A fitted model's guesses for known or invented materials

Formula; Symmetry; Functional; States at the Fermi level [per eV per atom]
Yb2PaSnAs2P; F-43m, cubic; ML-r²SCAN+rVV10; 0.85
ScCo2B2; I4/mmm; ML-r2SCAN; 0.356
Mg4Al6Ir3C9; C2/m, monoclinic; ML-r2SCAN; 0.174
TaTi6NbC4; P-3, trigonal; ML-r2SCAN; 0.606